These calculated values have been blurred a little, so none is exact

According to approximate HSE06, Mg on Ti's site next to Y on Ti's site in anatase TiO2 (remark: the host may rearrange around Mg_Ti–Y_Ti(0)) has a complex binding energy for total charge 0 of 0.66 eV.
At the approximate HSE06 level, Li on Al's site next to a vacancy of N in wurtzite AlN shows a binding energy when E_F lies at mid-gap of 2.38 eV.
At the approximate HSE06 level, substitutional Si on the Zr sublattice beside substitutional Ga on the Zr sublattice in monoclinic ZrO2 (remark: the host may rearrange around Ga_Zr–Si_Zr(+1)) shows an energy released by the reaction Ga_Zr(0) + Si_Zr(+1) → Ga_Zr–Si_Zr(+1) of 0.27 eV.
At the approximate HSE06 level, Al on Zr's site next to C on O's site in Hf0.5Zr0.5O2 in hafnia's polar orthorhombic form, with Hf and Zr in alternate (001) planes shows a binding energy in the neutral charge state of 3.06 eV.
According to approximate HSE06, the nearest-neighbour configuration of the Lu_Hf substitutional defect and the Sc_Hf substitutional defect in monoclinic HfO2 has an energy released by the reaction Lu_Hf(0) + Sc_Hf(0) → Lu_Hf–Sc_Hf(0) of 0.53 eV.
At the approximate HSE06 level, a complex of La in place of one Al atom and substitutional Si on the Al sublattice in α-Al2O3 shows a defect-pair binding energy for La_Al(+2) + Si_Al(+1) → La_Al–Si_Al(+3) of -0.27 eV.
At the approximate HSE06 level, one Be atom in place of a host Ga atom paired with the In_Ga substitutional defect at nearest-neighbour distance in β-Ga2O3 shows an energy gain upon Be_Ga(+1) + In_Ga(0) → Be_Ga–In_Ga(+1) of -0.3 eV.
According to approximate HSE06, the nearest-neighbour pair of one Li atom in place of a host Ga atom and the Sn_Ga substitutional defect in wurtzite GaN in P63mc has a binding energy in the neutral charge state of 3.78 eV.
According to approximate HSE06, a complex of substitutional F on the O sublattice and a missing Be atom in wurtzite BeO in P63mc has a binding energy for F_O(+1) + v_Be(0) → F_O–v_Be(+1) of 1.27 eV.
According to approximate HSE06, the nearest-neighbour configuration of the N_O substitutional defect and the Ga-on-In substitution in bixbyite In2O3 (remark: the host may rearrange around Ga_In–N_O(+4); N_O(+5) may not be converged) has a binding energy evaluated at the host's own trapped hole's level of 0.61 eV.
At the approximate HSE06 level, bismuth replacing a silicon atom next to a tellurium atom occupying a silicon site in silicon shows a reaction energy gain for Bi_Si(+1) + Te_Si(+2) → Bi_Si–Te_Si(+3) of -0.78 eV.
According to approximate HSE06, a vacancy on the magnesium site beside substitutional lithium on the magnesium sublattice in periclase (MgO) has a binding energy with the Fermi level at the conduction band's bottom of -0.67 eV.